Recall: the ML-estimated heat conductivity of CuAsO2 is 1.74 W/(m K).
Recall: the ML-estimated heat conductivity of HfSbV is 2.29 W/(m K).
Recall: the ML-estimated heat conductivity of Ba₃NiS₉Sb₂ is 1.20 W/(m K).
Recall: the ML-estimated heat conductivity of CsPt6Se8I3 is 2.17 W/(m K).
Recall: the ML-estimated heat conductivity of Eu3SO2 is 1.78 W/(m K).
Recall: the ML-estimated heat conductivity of Hg₀.₈₁Cd₀.₁₉Te is 0.459 W/(m K).
Recall: the ML-estimated heat conductivity of Cd₀.₁Zn₀.₉S is 7.5 W/(m K).
Recall: the ML-estimated heat conductivity of Ag₈Se₆Si is 0.140 W/(m K).
Recall: the ML-estimated heat conductivity of Cu3NbS1.6Se2.4 is 3.04 W/(m K).